Learned estimates of DFT results (not first-principles results).

compound	method	remark	result
amorphous Co47Sn20B19Cr14	ML-DFT (r2SCAN)	a learned potential made the glass	density 7.85 g/cm³
Co69Nb12Si19 amorphous alloy	ML-DFT (r2SCAN)	a learned potential made the glass	formation energy -0.10 eV/atom